Estimated by a model fitted to DFT

* P63/mmc Ta2AlC(0001) on Fm-3m HfN(100): estimated r2SCAN+rVV10 work of separation (WoS) 3.13 J/m²
* Pt3Sn (111)/ZnF2 (100) interface: estimated r2SCAN+rVV10 (remark: this method has passed no lab check, and failed one on pairs that react) interfacial cleavage energy 0.51 J/m²